crystal; space group; system; functional; remark; result
Bi3 Rh4; R-3m, rhombohedral; (0001)-oriented surface; ML-DFT (r2SCAN); -; surface energy 0.4 J/m2
Bi2 Cu2 O4 Sc1 Se2; I4/mmm, tetragonal; -; ML-r2SCAN+rVV10; -; shear modulus 44 GPa
interface of Sr0.5Ba0.5TiO3 with SrSn0.25Hf0.75O3 on BaTiO3(001); -; -; an ML model of a dielectric-dependent hybrid with spin–orbit coupling; this method failed a lab check; electron barrier from the first layer into the second 2.6 eV
Ag5 Al3; Fmm2, orthorhombic; neutral V_Al, Al-rich chemical potentials; ML-DFT (r2SCAN); -; formation energy 0.4 eV
P63/mmc Ti(0001) on P-3m1 HfSe2(0001); -; -; ML-r2SCAN+rVV10 with HSE06 band edges; this method failed a lab check; electron barrier 0.1 eV
Ca5Mg4Ge2P6; P21/c; P on Ge's site; ML-hybrid DFT (HSE06); further charges may be stable; transition level above valence band (+1/0) 0.8 eV
Cu1 Mg3 Y5; P6_3/mcm, hexagonal; -; ML-DFT (r2SCAN); -; plasma frequency 2.2 eV
In3 P4 Tl1; C2/m, monoclinic; -; ML-r2SCAN+rVV10; without LO-TO splitting; highest zone-center phonon 342 cm-1
interface of AlSb0.25P0.75 with CdS on InP(001); -; -; ML-HSE06 with spin–orbit coupling; this method failed a lab check; hole barrier from the first layer into the second 1.3 eV
Hf2 Se3; Cc, monoclinic; -; ML-r2SCAN, quasi-harmonic to first order; -; mean linear thermal expansion at 300 K by r2SCAN 10 10⁻⁶/K
Ca1 Cu4 Ni5; P4/mmm, tetragonal; -; ML-DFT (r2SCAN); -; estimated band gap 0.0 eV
Ca1 O4 P1 Rb1; P2_1/m, monoclinic; -; ML-DFT (r2SCAN); -; bulk modulus 43 GPa
non-crystalline Si0.58Al0.36Y0.06O0.914N0.584; -; -; ML-DFT (r2SCAN); a learned potential made the glass; static dielectric constant 8
BaGa28Fe7Rh; P2/m; Ga and Fe on each other's sites, charge: 0; ML-DFT (r2SCAN); -; energy to exchange two nearby atoms 1.3 eV
Pd1 Sb1 Se1; P2_13, cubic; -; ML-PBEsol with spin–orbit coupling; -; resistivity at 300 K 41 μΩ cm
interface of CdS with In0.5Al0.5As0.5Sb0.5 on GaAs(001); -; -; ML-HSE06 with spin–orbit coupling; this method failed a lab check; electron barrier from the first layer into the second 0.7 eV